Surrogate-model predictions

Task: estimate the estimated r²SCAN+rVV10 result for tetragonal HfSiS(001) on hexagonal TaSi2(10-11).
Answer: work of separation 1 J/m²

Q: What does estimated r²SCAN+rVV10 give for tetragonal Ta3B2(100) on orthorhombic W2C(010)?
A: The work of separation is 5.5 J/m².